Formula	Symmetry	System	Theory	Remark	Result
triclinic CaGe2O5	P-1, #2	Ca vacancy hopping, ion charge: 2, path: the easiest	ML-r2SCAN on a learned potential's paths	-	migration energy barrier 3.32 eV
rhombohedral Al4Se3S	R3m, #160	-	an ML model of a calculation of effective masses (r2SCAN on HSE06+D3's structure, without spin-orbit coupling)	-	⟨mh*⟩ 0.60 m₀
a-(ZnO)0.84(SnO2)0.16	-	-	ML-r2SCAN+rVV10	a learned potential made the glass	elastic modulus (E) 100 GPa
tetragonal CeCoB4	I4/mmm, #139	(0 0 1) slab	ML-r²SCAN	-	specific surface energy 2.45 J m⁻²
amorphous Si56Ta39Ti5 oxynitride with 33% N	-	-	ML-r²SCAN	a learned potential made the glass	E_form -2.21 eV atom⁻¹
silica(101) (I-42d) contacted by orthorhombic ditungsten carbide (010)	-	-	ML-r2SCAN+rVV10 with HSE06 band edges	this method failed a lab check	electron barrier height 3.07 eV
amorphous Ti58Ta37Hf5 oxide	-	-	ML-r2SCAN+rVV10	a learned potential made the glass	ρ 5.86 g/cm³
trigonal K3NaCr2O8	-	(02-21) slab	ML-r2SCAN+rVV10	-	E_vac − E_VBM 5.85 eV
amorphous 48.1HfO2·44.9SiO2·7Nb2O5	-	-	ML-r2SCAN with HSE06's shift	a learned potential made the glass; this method failed a lab check	predicted optical gap E_opt from Tauc extrapolation 4.62 eV
Al3Ru on amorphous HfO2	-	-	ML-r²SCAN	a learned potential made the glass; this method failed a lab check	WF_eff 3.47 eV
cubic xenon(110)/fcc copper(111) stack	-	-	ML-r2SCAN+rVV10	this method failed a lab check	work per unit area to separate the interface into two free surfaces 0.29 J m⁻²
Zn0.9375Cd0.0625S0.625Te0.375/Al0.8125Ga0.1875As0.5625P0.4375 heterojunction on GaAs(001)	-	-	ML-HSE06 with spin–orbit coupling	this method failed a lab check	valence band offset Ev(first layer) − Ev(second layer) 0.07 eV